Estimates from a network trained on simulations for real and hypothetical materials (not first-principles results):

With ML-r2SCAN meta-GGA, we obtain for CaTi2O2N2(01-15) surface [R-3m, rhombohedral] a surface formation energy of 1.03 J/m^2.
Calculations on the (021) surface of TaB [Cmcm] with ML-r2SCAN meta-GGA yield a surface formation energy of 3.75 J/m^2.
With ML-r2SCAN meta-GGA, we obtain for the (10-13) surface of Cu4HgTe5 [P3m1] a surface formation energy of 0.28 J/m^2.
With ML-r2SCAN meta-GGA, we obtain for SrPd2GaAl(100) surface [P4/nmm, tetragonal] a surface formation energy of 1.02 J/m^2.
With ML-r2SCAN meta-GGA, we obtain for Sc5Pt2(11-1) surface [C2/c, monoclinic] a surface formation energy of 1.42 J/m^2.
With ML-r2SCAN meta-GGA, we obtain for Ca2Pd2Al(001) surface [C2/c, monoclinic] a surface formation energy of 1.07 J/m^2.
With ML-r2SCAN meta-GGA, we obtain for Sr3Sc10Sn6O4(01-18) surface [R-3m, rhombohedral] a surface formation energy of 0.92 J/m^2.
Calculations on SrCaZn3(111) surface [Cmcm, orthorhombic] with ML-r2SCAN meta-GGA yield a surface formation energy of 0.67 J/m^2.
Calculations on Y2C(20-21) surface [P-3m1, trigonal] with ML-r²SCAN+rVV10 yield a surface formation energy of 1.14 J/m^2.
With ML-r²SCAN+rVV10, we obtain for MoF6(210) surface [Pnma, orthorhombic] a surface formation energy of 0.11 J/m^2.
With ML-r2SCAN meta-GGA, we obtain for TbGaCo5AgPt4(0001) surface [P3m1, trigonal] a surface formation energy of 1.05 J/m^2.
Calculations on Cs2Ca2S(111) surface [Pbam, orthorhombic] with ML-r²SCAN+rVV10 yield a surface formation energy of 0.20 J/m^2.
Calculations on PdCrSe3(11-22) surface [P-31m, trigonal] with ML-r²SCAN+rVV10 yield a surface formation energy of 0.70 J/m^2.
Calculations on V2Pa3(20-1) surface [C2/m, monoclinic] with ML-vdW-DF-cx yield a surface formation energy of 1.86 J/m^2.
Calculations on Pd2AgGa3(100) surface [Cm, monoclinic] with ML-r2SCAN meta-GGA yield a surface formation energy of 0.92 J/m^2.
Calculations on the (100) surface of Ta4Co3Cu2 [I4/mmm] with ML-r2SCAN meta-GGA yield a surface formation energy of 2.73 J/m^2.
Calculations on the (010) face of Sr7Si8O22(O2) [C2/m, monoclinic] with ML-r2SCAN meta-GGA yield a surface formation energy of 1.05 J/m^2.
With ML-r2SCAN meta-GGA, we obtain for TlRu2O6(101) surface [P42/mnm, tetragonal] a surface formation energy of 1.01 J/m^2.
With ML-r2SCAN meta-GGA, we obtain for Pd3Ga(10-12) surface [P-6, hexagonal] a surface formation energy of 1.49 J/m^2.
Calculations on the (001) surface of ZrTi2GaSeS5 [P-1] with ML-r²SCAN+rVV10 yield a surface formation energy of 0.15 J/m^2.
Calculations on VFe6Co5(111) surface [Cmmm, orthorhombic] with ML-r2SCAN meta-GGA yield a surface formation energy of 2.81 J/m^2.
With ML-r2SCAN meta-GGA, we obtain for Y3Au4Sn4(011) surface [Immm, orthorhombic] a surface formation energy of 0.87 J/m^2.
Calculations on NaCdP(110) surface [P4/nmm, tetragonal] with ML-r2SCAN meta-GGA yield a surface formation energy of 0.50 J/m^2.
Calculations on the (11-20) surface of Fe3Co3Sn3S2 [P3m1] with ML-r2SCAN meta-GGA yield a surface formation energy of 0.97 J/m^2.